Values estimated by a neural network for known or invented materials

1. SrGeTeO6 (P312, No. 149), temperature: 300: ML-r2SCAN average lattice thermal conductivity κL at 300 K without isotope scattering (Boltzmann transport equation, r2SCAN) 10.3 W/(m K)